Neural-network predictions for materials that may not exist:

With ML-HSE06+SOC, we obtain for Si0.625Ge0.25Sn0.125/Si0.15625Ge0.84375 on Si0.75Ge0.25(001) (remark: this method failed a lab check) a valence-band edge of the first layer above that of the second layer of -0.19 eV. With ML-r2SCAN, from the Fermi surface, we obtain for ZrCuSn (Pnma) an average unscreened plasma frequency of 3.03 eV. Calculations on RuW8S15 (Cm) with ML-DFT-HSE06 yield an estimated energy gap of 0.90 eV. With ML-DFT-r2SCAN, we obtain for a single Ti ↔ Zn site swap in Sr2ZnTi2O7 (P-421m) (charge: 0) an energy required to interchange two atoms on nearby lattice sites of 0.85 eV.